Machine-learning estimates, not calculations

## LaAlO₃ (10−14)/NiAl (110) interface
ML-predicted r2SCAN+rVV10 results
remark: this method failed a lab check: a work of adhesion's change between two substrates
interfacial cleavage energy: 1.6 J/m^2

## tetragonal AlInAs₂ (100) [zincblende (110)] on orthorhombic Ba₃P₄ (110)
ML-predicted r2SCAN+rVV10 results
work of separation (WoS): 0.8 J/m^2

## fcc Cu (100) on trigonal CaMg₂N₂ (0001)
ML-predicted r2SCAN+rVV10 results
remark: this method failed a lab check: work of separation
work of separation (WoS): 1.3 J/m^2

## orthorhombic TaNi₃ (100) on orthorhombic Ag₃Sn (100)
ML-predicted r2SCAN+rVV10 results
work of separation (WoS): 2.9 J/m^2

## C40 NbGe₂ (10-10) on fcc Au (111)
ML-predicted r2SCAN+rVV10 results
work of separation (WoS): 2.4 J/m^2

## cubic Cu₃Au (111) on tetragonal SnO (001)
ML-predicted r2SCAN+rVV10 results
remark: this method failed a lab check: work of separation
work of separation (WoS): 1.2 J/m^2

## hexagonal AlB₂ (10-12) on fcc Au (100)
ML-predicted r2SCAN+rVV10 results
work of separation (WoS): 2.6 J/m^2

## LaInO₃ (100)/RuAl (110) interface
ML-predicted r2SCAN+rVV10 results
remark: this method failed a lab check: a work of adhesion's change between two substrates
interfacial cleavage energy: 2.2 J/m^2

## tetragonal CrO₂ (100) on rock-salt PaAs (100)
ML-predicted r2SCAN+rVV10 results
work of separation (WoS): 2.8 J/m^2

## B2 PrMg (100) on cubic ScS (100)
ML-predicted r2SCAN+rVV10 results
work of separation (WoS): 1.2 J/m^2

## V-terminated SrVO₃ (001)/Ca (001) interface
ML-predicted r2SCAN+rVV10 results
remark: this method has passed no lab check, and failed one on pairs that react
interfacial cleavage energy: 2.4 J/m^2

## WC-type MoP (0001) on hexagonal CuS (0001)
ML-predicted r2SCAN+rVV10 results
work of separation (WoS): 4.3 J/m^2

## tetragonal Ti₅Se₄ (100) on hexagonal MoS₂ (0001)
ML-predicted r2SCAN+rVV10 results
remark: this method failed a lab check: work of separation
work of separation (WoS): 0.3 J/m^2

## cubic LaMg (100) on L12 NbIr₃ (100)
ML-predicted r2SCAN+rVV10 results
work of separation (WoS): 4.2 J/m^2

## AuCu3-type TmIn₃ (100) on orthorhombic Te₂SO₇ (010)
ML-predicted r2SCAN+rVV10 results
remark: this method failed a lab check: work of separation
work of separation (WoS): 1.2 J/m^2

## Fd-3m HfMo2(100) on I4/mmm TiGa3(001)
ML-predicted r2SCAN+rVV10 results
work of separation (WoS): 4.2 J/m^2

## cubic TaN (100) on cubic ZnSe (110)
ML-predicted r2SCAN+rVV10 results
remark: this method failed a lab check: work of separation
work of separation (WoS): 0.8 J/m^2

## BaF₂ (111)/Al₃Sc (111) interface
ML-predicted r2SCAN+rVV10 results
remark: this method failed a lab check: a work of adhesion's change between two substrates
interfacial cleavage energy: 0.6 J/m^2

## cubic AlAs (111)A on cubic CaF₂ (111)
ML-predicted r2SCAN+rVV10 results
work of separation (WoS): 1 J/m^2

## orthorhombic ScSi (111) on wurtzite CuI (10-10)
ML-predicted r2SCAN+rVV10 results
remark: this method failed a lab check: work of separation
work of separation (WoS): 1.1 J/m^2

## I4/mcm Ni2B(211) on Pm-3n Nb3Pt(100)
ML-predicted r2SCAN+rVV10 results
work of separation (WoS): 4.6 J/m^2

## C2/m Nb2Se(001) on R-3m Ge4As2Te7(0001)
ML-predicted r2SCAN+rVV10 results
remark: this method failed a lab check: work of separation
work of separation (WoS): 0.6 J/m^2

## R-3 CrI3(0001) on P-3m1 SrMg2Sb2(0001)
ML-predicted r2SCAN+rVV10 results
work of separation (WoS): 0.3 J/m^2

## cubic Mg₂Sn (111) on tetragonal CsN₃ (110)
ML-predicted r2SCAN+rVV10 results
work of separation (WoS): 0.3 J/m^2